Estimates, from a fitted model

For each compound: ML-estimated highest phonon frequency [cm⁻¹]; ML-estimated thermal conductivity κ [W/(m K)]; ML-estimated point of fusion [kelvin]; ML-estimated formation enthalpy [eV/atom]
Pbcn ZnHgCl<sub>4</sub>, 350 0.65 550 -1.07
Ru<sub>2</sub>YbSi<sub>2</sub>, 430 17.4 2037 -0.82
ZrGeO, 440 17.6 1921 -2.05
P21/c BaCa2WO6, 830 1.92 2370 -3.02
RbScS<sub>2</sub>O<sub>8</sub>, 1200 2.68 1223 -2.29
Pt<sub>3</sub>Ge<sub>4</sub>, 240 17.7 1143 -0.41
CuTmAsO, 460 7.3 1663 -1.91
I4/mmm V<sub>2</sub>Li<sub>0.76</sub>Cu<sub>0.24</sub>O<sub>4</sub>, 760 3.86 1639 -2.44
Si<sub>0.24</sub>Ge<sub>2.76</sub>Sc<sub>4</sub>O<sub>12</sub>, 910 5.5 1957 -3.09
CaBa2O2Cl2, 430 1.38 1490 -3.10
CaS<sub>0.06</sub>O<sub>1.94</sub>, 970 3.47 1575 -2.36
SnIr2O5, 720 11.8 1787 -1.11
SmSCl, 310 1.36 1444 -2.50
Nb<sub>5</sub>MgO<sub>8</sub>, 720 4.46 2082 -2.60
TiN<sub>2</sub> (titanium dinitride), 870 31.1 2027 -1.07
F-43m ScTeRu, 250 10.8 1790 -0.80
AlSr<sub>3</sub>P<sub>3</sub>, 390 1.64 1653 -1.21
CsYAl<sub>4</sub>I<sub>16</sub>, 360 0.397 604 -1.05
Hf0.09Zr0.91SiO4, 1000 10.6 2169 -3.53
La<sub>7</sub>Se<sub>6</sub>Cl<sub>9</sub>, 250 1.35 1484 -2.57
Gd<sub>1.8</sub>Eu<sub>0.2</sub>Zr<sub>2</sub>O<sub>7</sub>, 780 1.72 2415 -3.79
Gd<sub>2</sub>K<sub>3</sub>I<sub>9</sub>, 160 0.51 865 -1.61
Pm-3m Ag<sub>0.9</sub>Ce<sub>0.1</sub>B<sub>6</sub>, 1200 33.5 2060 -0.09
YSiRu, 350 12.7 2024 -0.85
Nb2CrO6, 800 2.88 2007 -2.72
VMgLa, 270 3.54 1107 0.03
Pnma CeGeO3, 700 3.37 1890 -2.93
Cs2NiC2, 1800 1.76 1026 -0.01
AgCrGeO<sub>4</sub>, 820 2.22 1574 -1.77
Ir<sub>2</sub>AuCs, 220 11.9 1395 0.04
Bi<sub>3</sub>Fe<sub>4</sub>C<sub>3</sub>S<sub>2</sub>O<sub>21</sub>, 1600 1.64 1081 -1.50
Sn<sub>4</sub>S<sub>5</sub>, 300 1.13 977 -0.50